{"compound": "MnNb2V4B2O18", "space_group": "C2", "method": "ML-r2SCAN+U", "normalized volume derivative of the magnetic moment, (V/M)(dM/dV)": 0.08}
{"compound": "Ta₂TlRb₃O₈", "space_group": "P1", "method": "ML-DFT-r2SCAN", "gap to the next-higher conduction band [eV]": 1.91}